# A fitted model's guesses

Calculations on ML GeSe/NiAl(110) with ML-r2SCAN+rVV10 with HSE06 band edges (remark: this method failed a lab check) yield a Φ_Bn of 1.04 eV.
With ML-r2SCAN, we obtain for Ga6 Mg4 O17 Sn2 (P1) a CBM effective mass of 0.31 m_0.